Machine-learning estimates (not calculations)

According to ML-r²SCAN, Al11Ga2AsO22 [P-1] (at 300 K) has a frequency below which heat is carried (50%) of 102 cm-1.
At the ML-r²SCAN + SOC level, C4H4KF4N2NbO [Cmce, #64] shows a conduction spin splitting of 0 meV.
At the ML-HSE level, CaHfSiAs2S8 [P-1, #2] shows a predicted least direct gap of 2.6 eV.
At the ML-rev-vdW-DF2 level, Ag5Bi2 [R-3m] shows a net moment of 0.00 μB per atom.